Estimates for ideal, clean interfaces

crystal  method  remark  ideal work of separation [J m-2]
Pd(111)/NdCd(110) junction  ML-r2SCAN+rVV10  -  3.8
Im-3m W(110) on R-3m HgIn(01-12)  ML-r2SCAN+rVV10  -  2.7
Tc(10-10)/LaTe(100) junction  ML-r2SCAN+rVV10  -  2.5
Fd-3m TiW(110) [bcc (110)] on F-43m CdTe(100)  ML-r2SCAN+rVV10  this method failed a lab check: work of separation  1.9
Mn2Au(110)/FeAl3Si2(110) junction  ML-r2SCAN+rVV10  -  2.7
NiAl(110)/ScSi(001) junction  ML-r2SCAN+rVV10  -  2.5
I-4 Ni3P(110) on P21/c As2Se3(010)  ML-r2SCAN+rVV10  this method failed a lab check: work of separation  1
P63/mmc Be(0001) on C2/m Al2O3(100)  ML-r2SCAN+rVV10  this method failed a lab check: work of separation  0.4